Learned estimates of DFT results for materials that may not exist (not first-principles results).

At the ML-HSE06 with spin–orbit coupling level, the Ga0.5625Al0.4375As/GaP0.8125As0.1875 heterojunction (substrate: AlP(001)) (remark: this method failed a lab check) shows an electron barrier from the first layer into the second of 0.1 eV.

At the ML-HSE06 with spin–orbit coupling level, the Mg0.125Zn0.875Se/Ga0.25In0.75As heterojunction (substrate: InP(001)) (remark: this method failed a lab check) shows an electron barrier from the first layer into the second of -0.8 eV.

According to ML-HSE06 with spin–orbit coupling, In0.9375Ga0.0625P/In0.4375Al0.4375Ga0.125As0.3125P0.6875 on GaAs(001) (remark: this method failed a lab check) has an electron barrier from the first layer into the second of 0.4 eV.

According to ML-HSE06 with spin–orbit coupling, the GaP0.5625As0.4375/AlSb0.875As0.125 heterojunction (substrate: InP(001)) (remark: this method failed a lab check) has an electron barrier from the first layer into the second of 0.4 eV.

According to ML-HSE06 with spin–orbit coupling, the Al0.9375Ga0.0625As0.8125P0.1875/zinc selenide heterojunction (substrate: Zn0.875Cd0.125Se(001)) (remark: this method failed a lab check) has an electron barrier from the first layer into the second of -0.1 eV.

At the ML-HSE06 with spin–orbit coupling level, In0.125Al0.125Ga0.75N/Al0.5Ga0.5N on GaN(0001) (remark: this method failed a lab check) shows an electron barrier from the first layer into the second of 0.8 eV.

At the ML-HSE06 with spin–orbit coupling level, the indium arsenide/In0.125Ga0.875P0.625Sb0.375 heterojunction (substrate: InP(001)) (remark: this method failed a lab check) shows an electron barrier from the first layer into the second of 0.8 eV.

According to ML-HSE06 with spin–orbit coupling, the Ga0.0625Al0.9375P/Mg0.875Hg0.125S heterojunction (substrate: GaAs(001)) (remark: this method failed a lab check) has an electron barrier from the first layer into the second of 0.1 eV.

According to ML-HSE06 with spin–orbit coupling, the aluminum antimonide/MgTe0.5S0.5 heterojunction (substrate: GaSb(001)) (remark: this method failed a lab check) has an electron barrier from the first layer into the second of -0.1 eV.

At the ML-HSE06 with spin–orbit coupling level, the ZnSe0.875S0.125/Al0.1875Ga0.8125As0.75P0.25 heterojunction (substrate: AlP0.4375Sb0.5625(001)) (remark: this method failed a lab check) shows an electron barrier from the first layer into the second of 0.0 eV.

According to ML-HSE06 with spin–orbit coupling, the Al0.625In0.375As/In0.75Al0.25As0.25P0.75 heterojunction (substrate: InAs(110)) (remark: this method failed a lab check) has an electron barrier from the first layer into the second of -0.1 eV.

At the ML-HSE06 with spin–orbit coupling level, GaAs0.6875Sb0.3125/In0.3125Al0.6875As on GaAs(110) (remark: this method failed a lab check) shows an electron barrier from the first layer into the second of 0.0 eV.